Surrogate-model predictions for real and hypothetical materials (not first-principles results).

With ML-r²SCAN, we obtain for Ni₂₆PdAl₄AuGe₃₀BAs (No. 6) a density of states at the Fermi level of 0.256 per eV per atom.
Calculations on AgGe₂InSe₄ (No. 121) with ML-r2SCAN+rVV10 yield a hole DOS effective mass of 1.45 m_e.
With ML-r2SCAN with HSE06's shift, we obtain for Hf₂₅Al₅.₈Ti₃.₄O₆₅.₇ glass (remark: a learned potential made the glass; this method failed a lab check) a refractive index at 633 nm of 2.068.
With ML-r2SCAN+U+rVV10, we obtain for the thallium calcium iodide Tl₃Ca₂I₉ (No. 194) a ZPVE of 14.0 meV atom⁻¹.
Calculations on K₂NiAtO₆ (No. 12) with ML-r2SCAN+U yield a spacing of the two lowest conduction bands in the spin channel of the CBM of 1.01 eV.
Calculations on SrBa2LaAg (P4/mmm) with ML-r²SCAN (remark: probably metallic, and in good metals electrons carry most of the heat) yield a minimum lattice contribution to the thermal conductivity of 0.225 W m⁻¹ K⁻¹.
With ML-r²SCAN, we obtain for the palladium gold antimonide Pd₃AuSb (No. 15) a reflectivity at 550 nm of 54.0 %.
Calculations on the lanthanum vanadium phosphide LaV₂P₂ (No. 22) with ML-r²SCAN yield an imaginary part of the interband dielectric function at 5 eV of 9.5.